Surrogate-model predictions for real and hypothetical materials (not first-principles results):

When the Ta$_2$Se–single-layer SnS$_2$ interface is calculated with ML-r2SCAN+rVV10 with HSE06 band edges (remark: this method failed a lab check), the Schottky barrier height for electrons is 0.20 eV.
When the TiC(100)–single-layer WSi$_2$N$_4$ interface is calculated with ML-r2SCAN+rVV10 with HSE06 band edges (remark: this method failed a lab check), the Schottky barrier height for electrons is 1.39 eV.
When the Pb(100)–single-layer arsenene interface is calculated with ML-r2SCAN+rVV10 with HSE06 band edges (remark: this method failed a lab check), the Schottky barrier height for electrons is 0.62 eV.
We ran ML-r2SCAN+rVV10 with HSE06 band edges on the Sn(100)–single-layer BiOBr interface (remark: this method failed a lab check) and found that its Schottky barrier height for electrons is -0.33 eV.
We ran ML-r2SCAN+rVV10 with HSE06 band edges on the Pt$_3$Sn(111)–single-layer SnSe interface (remark: this method failed a lab check) and found that its Schottky barrier height for electrons is 0.91 eV.
When the Au(111)–single-layer BiOI interface is calculated with ML-r2SCAN+rVV10 with HSE06 band edges (remark: this method failed a lab check), the Schottky barrier height for electrons is -0.23 eV.
When the PdTe$_2$–single-layer PdS$_2$ interface is calculated with ML-r2SCAN+rVV10 with HSE06 band edges (remark: this method failed a lab check), the Schottky barrier height for electrons is 0.73 eV.
We ran ML-r2SCAN+rVV10 with HSE06 band edges on the ZrC(100)–single-layer ZrSe$_3$ interface (remark: this method failed a lab check) and found that its Schottky barrier height for electrons is 0.40 eV.